Rough figures, taken from calculations and perturbed at random

Calculations on B on Ga's site next to interstitial F in wurtzite GaN (space group P63mc) with approximate HSE06 hybrid DFT (remark: B_Ga–F_i(+1) can rearrange into a lower defect; B_Ga–F_i can rearrange into a lower defect; the host may rearrange around B_Ga–F_i(+1); F_i can rearrange into a lower defect) yield a pair binding energy (positive if bound) for (B_Ga–F_i)⁺¹ formed from B_Ga⁰ + F_i⁺¹ of 1.19 eV.